These calculated values have been blurred a little, so none is exact.

If approximate HSE06 is used for vacancy-assisted diffusion of substitutional Hf on Ga sites in GaAs (-2 charge state), the resulting 3D migration barrier is about 1.91 eV.
Turning to vacancy-assisted diffusion of substitutional Mg on Zn sites in ZnO (-2 charge state), the approximate HSE06 migration barrier in the (0 0 1) plane amounts to about 1.31 eV.
The approximate HSE06 value of the migration barrier in the (0 0 1) plane for Mnᵢ migration in bulk 2H-WS₂ (+2 charge state, unpaired electrons: 5) is 1.2 eV.
Result for Arᵢ migration in GaAs (neutral), approximate r²SCAN level, 3D migration barrier: about 1.19 eV.
Entry for vacancy-assisted diffusion of substitutional Cl on O sites in tetragonal SnO (+1 charge state): approximate r²SCAN migration barrier in the (0 0 1) plane = 1.5 eV.
For Zrᵢ migration in bixbyite Sc₂O₃ (+4 charge state), we find the approximate HSE06 3D migration barrier to be about 3.17 eV.
Using approximate r²SCAN, we find that the 3D migration barrier for vacancy-assisted diffusion of substitutional C on N sites in zinc-blende BN (neutral) is 7.99 eV.
In approximate HSE06, the 3D migration barrier associated with Cuᵢ migration in zinc-blende BAs (+1 charge state) is 1.17 eV.
The approximate r²SCAN prediction for the migration barrier along [1 0 0] of Mnᵢ migration in ordered ferroelectric Hf₀.₅Zr₀.₅O₂ (+3 charge state, unpaired electrons: 4) is 2.0 eV.
If you need the 3D migration barrier for vacancy-assisted diffusion of substitutional Ca on Ga sites in GaP (-4 charge state) (remark: The guest and the vacancy have formal charges of one sign, so they may repel, and be kept together only by the definition; The r2SCAN search in 216 sites also met a path whose top is at only about 1.9 eV), approximate HSE06 gives 1.99 eV.
Approximate HSE06 3D migration barrier for Brᵢ migration in rhombohedral LiTaO₃ (-1 charge state) (remark: In r2SCAN another form that isn't compact lies up to 0.5 eV below the one that the barrier counts from; The lowest form's or the saddle's largest moves, in the smaller cell and then in HSE06, add up to over 0.8 Å, so HSE06's value is less sure): about 0.7 eV.
For the migration barrier in the (0 0 1) plane of Naᵢ migration in bulk 2H-MoS₂ (+1 charge state) (remark: r2SCAN's barrier changed by -0.16 eV from the smaller supercell to the larger, so it may not be converged in the cell's size), approximate HSE06 yields about 0.90 eV.
Approximate r²SCAN predicts the migration barrier along [0 0 1] for Znᵢ migration in β-Si₃N₄ (+2 charge state) (remark: The lowest form's or the saddle's largest moves, in the smaller cell and then in HSE06, add up to over 0.8 Å, so HSE06's value is less sure) to be about 0.23 eV.
In the case of vacancy-assisted diffusion of substitutional vanadium on Co sites in hcp Co, the 3D migration barrier from approximate r²SCAN is about 1.39 eV.
For the migration barrier along [0 1 0] of Co migration by the interstitial mechanism in YF3 (Pnma, orthorhombic, charge 0, unpaired electrons: 1), approximate HSE06 yields about 0.46 eV.
